HfAg2K2Te4 [C222, no. 21] by ML-r2SCAN+rVV10 -> net spin moment 0.00 μ_B/atom
ZrCrAgS4 [P2, no. 3] by ML-r2SCAN+rVV10 -> net spin moment 0.00 μ_B/atom
ZnSc2GeP4 [Pm, no. 6] by ML-r2SCAN+rVV10 -> net spin moment 0.00 μ_B/atom
Ti6Zr2Th3Y [I-4m2, no. 119] by ML-DFT-r2SCAN -> net spin moment 0.00 μ_B/atom